Approximate values: calculated results with some random noise added.

The pair binding energy (positive = bound) for (V_Se-V_Se)^+4 formed from V_Se^+2 + V_Se^+2 that approximate HSE assigns to a vacancy of Se next to a vacancy of Se in zinc-blende ZnSe (F-43m) is about -1.52 eV.
Note that the approximate HSE06 + spin-orbit coupling valence band lineup (MgS measured from Zn0.25Mg0.75S) for the interface of MgS with ZnxMg1−xS (x = 0.25) grown on GaAs(001) is about -0.27 eV.
The approximate r²SCAN number for the GB segregation energy at the energetically preferred site of sodium in tantalum at 500 K is -0.74 eV.
Estimated conduction band lineup (KTaO3 measured from Ba0.5Pb0.5Hf0.25Ti0.75O3) for the interface of Ba0.5Pb0.5Hf0.25Ti0.75O3 with KTaO3 grown on CaZrO3(001) (remark: this method failed a lab check: barrier for electrons) (approximate dielectric-dependent hybrid + spin-orbit coupling): about 0.28 eV.
In approximate HSE, the pair binding energy (positive = bound) for neutral defects associated with the Zr_Y-F_O complex in C-type Y2O3 is about 0.4 eV.
The average segregation energy per defect for a Σ5(310) grain boundary in W with C in hole 1, according to approximate r2SCAN (Ansatz, on a learned potential's structure, mesh ang: 24, spin orbit: True), is about -2.78 eV.
System: the Si0.5Ge0.5/Ge(001) interface (remark: the alloy is an ordered stand-in); functional: approximate HSE; conduction band lineup (Si0.5Ge0.5 measured from Ge): about -0.1 eV.
Note on Ga_Ge on the film side of the a-Ti0.33(Si,Ge)0.67/Si0.5Ge0.5 contact (sample 3, site 6, neighbors: 3 Ti + 1 Ge + 2 Si): ΔΦ_Bn with approximate r2SCAN (Ansatz, unrelaxed, k points: 4) is 0.0 eV.
When Ge migration by the interstitial mechanism in Si2N2O (Cmc21, orthorhombic, charge 0) is treated with approximate r²SCAN, the diffusion barrier in the (1 0 0) plane (upper limit) is about 4.09 eV.
System: the Sn_Ga-Li_Ga complex in β-Ga2O3 (#12); functional: approximate HSE; pair binding energy (positive = bound) for neutral defects: about 4.0 eV.
For Ga on Mg's site next to Ti on Mg's site in MgO (Fm-3m), we find the approximate HSE metastable acceptor ionization energy (−1/0) to be about 5.4 eV.
Approximate r²SCAN predicts the peak energy of the highest guest-atom jump for Ru migration by the vacancy mechanism in TaN (P-6m2, WC-type, on Ta's site, paired with a vacancy of Ta) (remark: 2 of the search's elastic bands or relaxations gave no result, which could hide a lower path) to be 4.1 eV.
In approximate r2SCAN with HSE06 band edges, the p-type SBH associated with crystalline Cr3Nb on amorphous ZrO2 with 4.5 O/nm² between them (remark: a learned potential made the glass; doubtful) is about 3.95 eV.
The short answer is that the approximate HSE06 + spin-orbit coupling dopant segregation energy referenced to the bulk for the indium dopant occupying germanium site 4 in atomic plane 3, surrounded by 1 Ti, 1 Ge and 3 Si atoms, in sample 4 of the interface between Si0.5Ge0.5 and amorphous Ti0.33(Si,Ge)0.67 is -0.90 eV.
